These calculated values have been blurred a little, so none is exact

approximate r2SCAN predicts that interstitial Ca atoms with charge +2 in HfO2 in P21/c (monoclinic) has an activation energy for migration (within the (-1 0 2) plane) of 2.15 eV.